Approximate values from a learned model for real and hypothetical materials.

ML-r2SCAN+rVV10 run on SrEu2I3N3 (Cm, no. 8), at 300 K finished: isotopically pure lattice thermal conductivity = 1.02 W/(m K)
ML-r2SCAN+rVV10 run on Zn6Sb4AsP7 (P-1) finished: mean lattice thermal conductivity with one isotope of each element at 300 K by the Boltzmann equation in r2SCAN = 6.9 W/(m K)
ML-r2SCAN+rVV10 run on GeAsS (P-1, no. 2) finished: mean lattice thermal conductivity with one isotope of each element at 300 K by the Boltzmann equation in r2SCAN = 8.5 W/(m K)
ML-r2SCAN+U run on V8CrFe7O24 (Cc, no. 9), at 300 K finished: isotopically pure lattice thermal conductivity = 8.7 W/(m K)
ML-r2SCAN+rVV10 run on RaCeAl12C5S11 (I-4) finished: mean lattice thermal conductivity with one isotope of each element at 300 K by the Boltzmann equation in r2SCAN = 6.6 W/(m K)
ML-r2SCAN run on Mg2SnSe3 (Cc) finished: mean lattice thermal conductivity with one isotope of each element at 300 K by the Boltzmann equation in r2SCAN = 2.24 W/(m K)
ML-r2SCAN run on PdSe7S16 (P1, no. 1) finished: mean lattice thermal conductivity with one isotope of each element at 300 K by the Boltzmann equation in r2SCAN = 0.88 W/(m K)
ML-r2SCAN+rVV10 run on cadmium diphosphide (Cmc21, no. 36), temperature: 300 finished: mean lattice thermal conductivity with one isotope of each element at 300 K by the Boltzmann equation in r2SCAN = 5.8 W/(m K)
ML-r2SCAN+U run on TlCrV2O7 (P2/c), at 300 K finished: isotopically pure lattice thermal conductivity = 1.96 W/(m K)
ML-r2SCAN run on KInFeC4N5 (I41/a, no. 88), at 300 K finished: isotopically pure lattice thermal conductivity = 0.98 W/(m K)
ML-r2SCAN run on Mg2Mo3O8 (R3m, no. 160) finished: mean lattice thermal conductivity with one isotope of each element at 300 K by the Boltzmann equation in r2SCAN = 17.5 W/(m K)
ML-r2SCAN+rVV10 run on RaCdSiTe4 (Ama2, no. 40), at 300 K finished: isotopically pure lattice thermal conductivity = 0.82 W/(m K)
ML-r2SCAN run on SrCaY12O8N8 (C2), temperature: 300 finished: mean lattice thermal conductivity with one isotope of each element at 300 K by the Boltzmann equation in r2SCAN = 9.4 W/(m K)
ML-r2SCAN run on KSc2Cd2PO8 (Cmcm, no. 63), at 300 K finished: isotopically pure lattice thermal conductivity = 2.93 W/(m K)
ML-r2SCAN run on LiAg2F6 (P3, no. 143), temperature: 300 finished: mean lattice thermal conductivity with one isotope of each element at 300 K by the Boltzmann equation in r2SCAN = 1.36 W/(m K)
ML-r2SCAN run on cesium tetrafluoroaurate (I4/mcm, no. 140), at 300 K finished: isotopically pure lattice thermal conductivity = 0.67 W/(m K)
ML-r2SCAN+U run on ZnNiSb2O5 (P21/c, no. 14), at 300 K finished: isotopically pure lattice thermal conductivity = 2.24 W/(m K)
ML-r2SCAN+U run on cubic perovskite rubidium cobalt fluoride, at 300 K finished: isotopically pure lattice thermal conductivity = 4.2 W/(m K)
ML-r2SCAN+rVV10 run on CsSn7N15 (R3m, no. 160), temperature: 300 finished: mean lattice thermal conductivity with one isotope of each element at 300 K by the Boltzmann equation in r2SCAN = 7.4 W/(m K)
ML-r2SCAN run on PaTi2CuBiO8 (P-1, no. 2), at 300 K finished: isotopically pure lattice thermal conductivity = 2.38 W/(m K)
ML-r2SCAN run on LaMgOF3 (C2, no. 5), at 300 K finished: isotopically pure lattice thermal conductivity = 2.29 W/(m K)
ML-r2SCAN run on TiSi2SnO7 (P-1, no. 2) finished: mean lattice thermal conductivity with one isotope of each element at 300 K by the Boltzmann equation in r2SCAN = 2.39 W/(m K)
ML-r2SCAN run on Er2MoO6 (P2/c, no. 13), at 300 K finished: isotopically pure lattice thermal conductivity = 4.1 W/(m K)
ML-r2SCAN+U run on CoIn(BO3)2 (R-3, no. 148), at 300 K finished: isotopically pure lattice thermal conductivity = 24.8 W/(m K)